# Properties predicted by machine learning (not simulated directly)

largely disordered BeSc/a-ZrO2 stack / ML-r2SCAN (remark: a learned potential made the glass; this method failed a lab check) / effective work function 3.5 eV